Machine-learning estimates, not calculations

| Formula | Theory | Remark | Work of separation [J m⁻²] |
|---|---|---|---|
| F4̄3m GaP(110) grown on P4/nmm LaCuOS(001) | ML-predicted r²SCAN+rVV10 | - | 1 |
| P6/mmm TiB₂(101̄1) grown on R3̄m NiCl₂(0001) | ML-predicted r²SCAN+rVV10 | this method failed a lab check: work of separation | 0.5 |